Estimates for ideal, clean interfaces

* Tc(101̄1)/NbAs(103): ML-estimated r²SCAN+rVV10 work of separation 3.71 J/m²
* ZrGe₂(021)/rhombohedral CuAlO₂(011̄2): ML-estimated r²SCAN+rVV10 (remark: this method failed a lab check: work of separation) work of separation 0.68 J/m²
* BiAlO₃(112̄0)/CaF₂(110): ML-estimated r²SCAN+rVV10 work of separation 1.18 J/m²
* P6/mmm ThNi2(10-10) on P63/mmc Ho(0001): ML-estimated r²SCAN+rVV10 work of separation 3.98 J/m²
* ScNi₂(111)/monoclinic MoO₂(100): ML-estimated r²SCAN+rVV10 work of separation 3.02 J/m²
* AgAlTe₂(103)/RbLaO₂(0001): ML-estimated r²SCAN+rVV10 work of separation 0.36 J/m²
* Pm-3m PrHg(111) on I4/mmm WSi2(110): ML-estimated r²SCAN+rVV10 work of separation 2.48 J/m²
* TiO(201̄)/Bi₂Se₃(0001): ML-estimated r²SCAN+rVV10 (remark: this method failed a lab check: work of separation) work of separation 1.58 J/m²
* Cmcm CaTi2O4(001) on P6/mmm CoSn(0001): ML-estimated r²SCAN+rVV10 work of separation 1.99 J/m²
* TmAu(110)/β-W(110): ML-estimated r²SCAN+rVV10 work of separation 3.58 J/m²
* ZnTe(100)/CaSe(100): ML-estimated r²SCAN+rVV10 work of separation 0.67 J/m²
* Pnma Ru2Si(010) on Fm-3m Cs2TeCl6(110): ML-estimated r²SCAN+rVV10 (remark: this method failed a lab check: work of separation) work of separation 0.76 J/m²
* WSe₂(0001)/Rb₂PtCl₆(111): ML-estimated r²SCAN+rVV10 work of separation 0.26 J/m²
* HfTe₂(0001)/Fe(110): ML-estimated r²SCAN+rVV10 work of separation 1.22 J/m²
* PdHg(101)/AlSb(110): ML-estimated r²SCAN+rVV10 (remark: this method failed a lab check: work of separation) work of separation 1.23 J/m²
* YSb(100)/SrNb₄O₆(001): ML-estimated r²SCAN+rVV10 work of separation 1.54 J/m²
* Os(101̄0)/XeF₃(111̄): ML-estimated r²SCAN+rVV10 (remark: this method failed a lab check: work of separation) work of separation 3.8 J/m²
* film of NiAl(110) on CoSi(110): ML-estimated r²SCAN+rVV10 (remark: this method has passed no lab check, and failed one on pairs that react) work of separation 2.79 J/m²
* Fd-3m ZrW2(111) on P21/c MoO2(010): ML-estimated r²SCAN+rVV10 work of separation 4.78 J/m²
* film of Pb(001) on V-terminated VB₂(0001): ML-estimated r²SCAN+rVV10 (remark: this method has passed no lab check, and failed one on pairs that react) work of separation 2.7 J/m²
* Pt₅Se₄(001)/AlF₃(101̄4): ML-estimated r²SCAN+rVV10 (remark: this method failed a lab check: work of separation) work of separation 0.46 J/m²
* Ga(001)/AlTi₄N₃(0001): ML-estimated r²SCAN+rVV10 work of separation 3.79 J/m²
* Ru₅Si₃(010)/ZrRu(110): ML-estimated r²SCAN+rVV10 work of separation 4.28 J/m²
* Pnma MoGe2(101) on P-6m2 ZrTe(10-11): ML-estimated r²SCAN+rVV10 work of separation 2.59 J/m²
* CuAl(001)/Ti₂O(0001): ML-estimated r²SCAN+rVV10 work of separation 3.73 J/m²
* Pm-3m FeCo(110) on Fm-3m CoSi2(111): ML-estimated r²SCAN+rVV10 work of separation 3.96 J/m²
* tetragonal MoO₂(100)/Ta₆S(100): ML-estimated r²SCAN+rVV10 work of separation 2.53 J/m²
* InN(101̄0)/Sr₃P₄(100): ML-estimated r²SCAN+rVV10 work of separation 1.37 J/m²
* Pd(111)/BaTiF₆(112̄0): ML-estimated r²SCAN+rVV10 (remark: this method failed a lab check: work of separation) work of separation 0.46 J/m²
* LaRu₂(111)/ZrRu(111): ML-estimated r²SCAN+rVV10 work of separation 3.53 J/m²
* Y(0001) on Pd-ended PdCoO2(0001) (delafossite structure): ML-estimated r²SCAN+rVV10 (remark: this method has passed no lab check, and failed one on pairs that react) work of separation 4.99 J/m²
* YGa₂(112̄0)/ZrGeTe₄(010): ML-estimated r²SCAN+rVV10 (remark: this method failed a lab check: work of separation) work of separation 0.73 J/m²